Surrogate-model predictions

Task: estimate the surrogate r²SCAN+rVV10 result for tetragonal MnGa(001) grown on cubic Co2MnGa(110).
Answer: interface separation energy 4.23 J m⁻²

Q: What does surrogate r²SCAN+rVV10 give for R-3m Ti5Al2C3(0001) on P63/mcm Sc5Ge3(0001)?
A: The interface separation energy is 3.41 J m⁻².

Q: What does surrogate r²SCAN+rVV10 give for cubic ZrMo2(110) grown on cubic LaRu2(100)?
A: The interface separation energy is 4.55 J m⁻².

Q: What does surrogate r²SCAN+rVV10 give for trigonal ditantalum nitride (10-10) grown on tetragonal Zr3Te(100)?
A: The interface separation energy is 3.65 J m⁻².

Task: estimate the surrogate r²SCAN+rVV10 result for cubic PdCu3(100) grown on trigonal Sb2Te(0001).
Answer: interface separation energy 1.65 J m⁻²

Task: estimate the surrogate r²SCAN+rVV10 result for rhombohedral RbDyO2(0001) grown on tetragonal Ba2ZrS4(001).
Answer: interface separation energy 0.29 J m⁻²

Task: estimate the surrogate r²SCAN+rVV10 result for cubic hafnium nitride (100) grown on cubic palladium diantimonide (111).
Answer: interface separation energy 2 J m⁻²

Q: What does surrogate r²SCAN+rVV10 give for the nickel(001)/rock salt-structured calcium oxide (110) interface (remark: this method failed a lab check: a work of adhesion's change between two substrates)?
A: The work of interfacial separation per unit area is 1.9 J m⁻².

Q: What does surrogate r²SCAN+rVV10 give for orthorhombic hafnium digermanide (010) grown on cubic argon(111) (remark: this method failed a lab check: work of separation)?
A: The interface separation energy is 0.23 J m⁻².

Q: What does surrogate r²SCAN+rVV10 give for Pm-3m CsHgF3(100) on P63mc CdSe(11-20)?
A: The interface separation energy is 0.97 J m⁻².

Task: estimate the surrogate r²SCAN+rVV10 result for trigonal SrMg2Sb2(10-11) grown on rhombohedral GST124(0001).
Answer: interface separation energy 0.35 J m⁻²

Task: estimate the surrogate r²SCAN+rVV10 result for P4/mmm MnIr(101) on Pm-3m Sc3InN(100).
Answer: interface separation energy 3.24 J m⁻²

Q: What does surrogate r²SCAN+rVV10 give for 6H silicon carbide (0001)A grown on rhombohedral boron subphosphide (0001)?
A: The interface separation energy is 4.29 J m⁻².

Task: estimate the surrogate r²SCAN+rVV10 result for tetragonal Hf3Si2(110) grown on tetragonal niobium arsenide (001).
Answer: interface separation energy 4.72 J m⁻²

Q: What does surrogate r²SCAN+rVV10 give for tetragonal SrNb4O6(001) grown on cubic TiW(100) [bcc (100)]?
A: The interface separation energy is 2.1 J m⁻².

Task: estimate the surrogate r²SCAN+rVV10 result for monoclinic Pd7Se2(001) grown on orthorhombic sodium magnesium fluoride (101) (remark: this method failed a lab check: work of separation).
Answer: interface separation energy 0.53 J m⁻²